Estimates for ideal, clean interfaces

| formula | theory | remark | result |
|---|---|---|---|
| Pnma CaSnO3(100) on P-4m2 InGaSb2(100) [zincblende (110)] | ML-estimated r2SCAN+rVV10 | - | work of separation (WoS) 0.8 J m-2 |
| Fe(110) on Ta2C(0001) (anti-CdI2 structure) | ML-estimated r2SCAN+rVV10 | this method has passed no lab check, and failed one on pairs that react | interfacial cleavage energy 5.5 J m-2 |
| rhombohedral perovskite LaCuO3(11-20)/face-centered cubic Rh(100) stack | ML-estimated r2SCAN+rVV10 | - | work of separation (WoS) 2.9 J m-2 |
| cubic PbSe(100)/tetragonal LaOBr(001) stack | ML-estimated r2SCAN+rVV10 | - | work of separation (WoS) 0.4 J m-2 |
| B1 MgO(100)/hexagonal SrCuAs(10-10) stack | ML-estimated r2SCAN+rVV10 | - | work of separation (WoS) 0.7 J m-2 |
| NiAs-type RhTe(10-11)/bct In(001) stack | ML-estimated r2SCAN+rVV10 | - | work of separation (WoS) 2 J m-2 |
| orthorhombic Ag3Sn(100)/tetragonal YPO4(100) stack | ML-estimated r2SCAN+rVV10 | this method failed a lab check: work of separation | work of separation (WoS) 0.6 J m-2 |
| orthorhombic Cu3Sn(100)/orthorhombic IrGe(011) stack | ML-estimated r2SCAN+rVV10 | - | work of separation (WoS) 2.5 J m-2 |